{"compound": "FrCoFeF6", "space_group": "Pmma", "method": "ML-r²SCAN+U and HSE06", "ε_∞": 2.44}
{"compound": "GeBi8Se11S3", "space_group": "P2_1", "method": "ML-r²SCAN+rVV10", "m_h [m₀]": 1.31}